Machine-learning estimates, not calculations

Task: estimate the ML-estimated r2SCAN+rVV10 result for an orthorhombic CrB (010)/monoclinic CuAl (10$\bar{1}$) junction.
Answer: separation work 4.14 J/m2

Q: What does ML-estimated r2SCAN+rVV10 give for a monoclinic TaTe$_{2}$ (20$\bar{1}$)/monoclinic MoO$_{2}$ (10$\bar{1}$) junction?
A: The separation work is 0.37 J/m2.

Task: estimate the ML-estimated r2SCAN+rVV10 result for P4/mmm MnGa(001) on Pnnm OsP2(101) (remark: this method failed a lab check: work of separation).
Answer: separation work 3.44 J/m2

Task: estimate the ML-estimated r2SCAN+rVV10 result for Im-3m W(110) on Pm-3m MgAu(100).
Answer: separation work 3.07 J/m2

Task: estimate the ML-estimated r2SCAN+rVV10 result for a L12 ThRh$_{3}$ (111)/fcc Pb (111) junction.
Answer: separation work 2.53 J/m2

Q: What does ML-estimated r2SCAN+rVV10 give for a spinel Co$_{3}$O$_{4}$ (100)/tetragonal AgGaS$_{2}$ (101) junction?
A: The separation work is 1.76 J/m2.

Task: estimate the ML-estimated r2SCAN+rVV10 result for a hexagonal NbN (10$\bar{1}$1)/rocksaline MgMoN$_{2}$ (0001) junction (remark: this method failed a lab check: work of separation).
Answer: separation work 1.64 J/m2

Task: estimate the ML-estimated r2SCAN+rVV10 result for Bi(0001) on MgF2(110) (rutile structure) (remark: this method failed a lab check: a work of adhesion's change between two substrates).
Answer: ideal work of separation (W$_{sep}$) 0.25 J/m2

Q: What does ML-estimated r2SCAN+rVV10 give for Rh (001) on PdSi (011) (remark: this method has passed no lab check, and failed one on pairs that react)?
A: The ideal work of separation (W$_{sep}$) is 4.15 J/m2.

Q: What does ML-estimated r2SCAN+rVV10 give for a hexagonal Ru (10$\bar{1}$0)/MoSi2-type OsAl$_{2}$ (110) junction (remark: this method failed a lab check: work of separation)?
A: The separation work is 4.97 J/m2.

Task: estimate the ML-estimated r2SCAN+rVV10 result for La (111) on Ta-terminated tungsten carbide-structured TaN (10$\bar{1}$1) (remark: this method has passed no lab check, and failed one on pairs that react).
Answer: ideal work of separation (W$_{sep}$) 2.95 J/m2

Q: What does ML-estimated r2SCAN+rVV10 give for a body-centered tetragonal In (101)/hexagonal NbSe$_{2}$ (0001) junction?
A: The separation work is 0.8 J/m2.